Machine-learning estimates, not calculations

I4/mmm Hf3Te2(001) on Pm-3n Nb3Sn(110)
functional: estimated r²SCAN+rVV10
work of separation: 1.64 J m-2

P-3m1 Ni2In3(0001)/Cmcm ZrSi(010) interface
functional: estimated r²SCAN+rVV10
work of separation: 1.8 J m-2

Pnma Nb2C(011)/P4/nmm NdOCl(001) interface
functional: estimated r²SCAN+rVV10
remark: this method failed a lab check: work of separation
work of separation: 0.83 J m-2

Pm-3m MgAu(110)/Cmcm YGe(001) interface
functional: estimated r²SCAN+rVV10
work of separation: 1.62 J m-2